Cs3KRu2O8(10-12) (space group No. 164) | ML-r2SCAN+rVV10 | valence band maximum below the vacuum level: 4.02 eV
MgFeRhPd (space group F-43m) | ML-r²SCAN | ρ(300 K): 7.9 micro-ohm cm
AgInTeSe (space group Cc), Se and In on each other's sites, charge: 0 | ML-r2SCAN+rVV10 | ΔE for site exchange of a nearby atom pair: 2.97 eV
TaTlWCSe (space group No. 187), C/Se site exchange, charge: 0 | ML-r2SCAN+rVV10 | ΔE for site exchange of a nearby atom pair: 3.46 eV